# Neural-network predictions for known or invented materials

Calculations on orthorhombic Ga2Sc5O2 in Pmmm with ML-r²SCAN yield a shear modulus of 57 GPa. With an ML model of a learned potential, we obtain for amorphous As23Si48Se29 a ρ_mass of 3.5 g/cm^3. Calculations on cubic CaTe2 in Pa-3 with ML-r²SCAN+rVV10 yield an average lattice thermal conductivity κL at 300 K without isotope scattering (Boltzmann transport equation, r2SCAN) of 1.4 W/mK. With ML-r²SCAN with HSE06 band edges, we obtain for Ni on Ge's site in Be2GeSiN4 in I-4 (remark: further charges may be stable) an acceptor ionization energy (0/-1) of 2.1 eV. Calculations on Ca on Sc's site in ScAlO3 in Pnma with ML-r²SCAN with HSE06 band edges (remark: further charges may be stable) yield a (+1/0) charge transition level above the VBM of 0.5 eV. With ML-r²SCAN with hybrid band edges, we obtain for amorphous Zr0.9Sn0.1O1.9 on monolayer MoS2 (remark: a learned potential made the glass; this method failed a lab check) a conduction-band offset ΔEc (Zr0.9Sn0.1O1.9 relative to MoS2) of 1.7 eV. Calculations on amorphous Al12As6Se82 with ML-r²SCAN+rVV10 (remark: a learned potential made the glass) yield a modulus of elasticity of 15 GPa. With ML-r²SCAN, we obtain for a single Ra ↔ N site swap in orthorhombic MoRa3N4 in Pbca (charge: 0) an energy required to interchange two atoms on nearby lattice sites of 5.8 eV. With ML-r²SCAN+rVV10, we obtain for the (10-12) surface plane of hexagonal ZnSe in P6422 a VBM depth below vacuum of 5.9 eV. With an ML model of a dielectric-dependent hybrid+SOC, we obtain for CaSn0.5Ti0.5O3/SrSnO3 on SrTiO3(001) (remark: this method failed a lab check) a valence band step from SrSnO3 to CaSn0.5Ti0.5O3 of 0.3 eV. With ML-HSE, we obtain for orthorhombic CrIrZnSe2 in Pca21 an estimated band gap Eg of 0.0 eV. Calculations on the Rh(Br) alloy at 550 K with ML-r²SCAN yield a grain-boundary segregation free energy ΔG_seg of -1.4 eV.